Output of a DFT surrogate

crystal	method	remark	Φ_Bn [eV]
tetragonal Sr4P2O(001) contacted by anti-ThCr2Si2-type La2BiO2(103), coincidence cell 2	ML-r²SCAN+rVV10 with HSE06 band edges	this method failed a lab check	0.74
monoclinic Ga2Se3(010) contacted by CsCl-type SmRh(100)	ML-r²SCAN+rVV10 with HSE06 band edges	this method failed a lab check; 4f levels left out	0.73
β-ThCl4(101) contacted by bcc Ta(110)	ML-r²SCAN+rVV10 with HSE06 band edges	this method failed a lab check	0.99
rock-salt MgO(100) contacted by cubic YIr2(111)	ML-r²SCAN+rVV10 with HSE06 band edges	this method failed a lab check	2.53
tetragonal SnO2(100) contacted by TiSi2(021) [Cmcm]	ML-r²SCAN+rVV10 with HSE06 band edges	this method failed a lab check	-0.47
tetragonal HfO2(101) contacted by A15 Cr3Si(110)	ML-r²SCAN+rVV10 with HSE06 band edges	this method failed a lab check	2.06
cubic RuS2(100) contacted by hexagonal C(0001)	ML-r²SCAN+rVV10 with HSE06 band edges	this method failed a lab check	0.35
orthorhombic Al4CO4(110) contacted by fcc Al(110)	ML-r²SCAN+rVV10 with HSE06 band edges	this method failed a lab check	1.98
rhombohedral TlBiTe2(0001) contacted by tetragonal MoO2(101)	ML-r²SCAN+rVV10 with HSE06 band edges	this method failed a lab check	-0.56
orthorhombic Sc2S3(001) contacted by cubic Fe(110)	ML-r²SCAN+rVV10 with HSE06 band edges	this method failed a lab check	0.18
P63/mmc Pm(0001) on P-3m1 HfSe2(0001)	ML-r²SCAN+rVV10 with HSE06 band edges	this method failed a lab check; 4f levels left out	0.16
Fm-3m Pt(111) on R3m MoS2(0001)	ML-r²SCAN+rVV10 with HSE06 band edges	this method failed a lab check	0.77
orthorhombic MgB4(100) contacted by cubic HoTl(110)	ML-r²SCAN+rVV10 with HSE06 band edges	this method failed a lab check; 4f levels left out	1.00
cubic CoAl2O4(100) contacted by cubic LaSe(100)	ML-r²SCAN+rVV10 with HSE06 band edges	this method failed a lab check	2.34
Pm-3m TbZn(110) on Fd-3m C(110), fit 2	ML-r²SCAN+rVV10 with HSE06 band edges	this method failed a lab check; 4f levels left out	4.31
Fddd TiSi2(111) on P63mc PbI2(0001) [4H polytype]	ML-r²SCAN+rVV10 with HSE06 band edges	this method failed a lab check	0.07
tetragonal Sr3Ti2O7(001) contacted by hexagonal PtSn(10-10)	ML-r²SCAN+rVV10 with HSE06 band edges	this method failed a lab check	0.50
rhombohedral ScBO3(10-14) contacted by tetragonal MoSi2(001)	ML-r²SCAN+rVV10 with HSE06 band edges	this method failed a lab check	1.74
α-SrTa2O6(101) contacted by MAX-phase Zr2InN(0001)	ML-r²SCAN+rVV10 with HSE06 band edges	this method failed a lab check	0.38
P63/mmc Cr2AlC(0001) on P63/mmc SrCuAs(10-10)	ML-r²SCAN+rVV10 with HSE06 band edges	this method failed a lab check	0.68
triclinic CaGe2O5(10-1) contacted by bcc W(100)	ML-r²SCAN+rVV10 with HSE06 band edges	this method failed a lab check	1.04
Fm-3m CoSi2(111) on P63/mmc MoS2(0001)	ML-r²SCAN+rVV10 with HSE06 band edges	this method failed a lab check	0.85
monoclinic MgWO4(010) contacted by cubic TiC(100)	ML-r²SCAN+rVV10 with HSE06 band edges	this method failed a lab check	0.91
trigonal SrMg2Sb2(0001) contacted by cubic HfRu(111)	ML-r²SCAN+rVV10 with HSE06 band edges	this method failed a lab check	0.46